Rough figures, taken from calculations and perturbed at random

According to approximate HSE06, diffusion of interstitial arsenic in polar orthorhombic HfO2 (net charge +5) has an E_mig along [0 0 1] of 3.04 eV.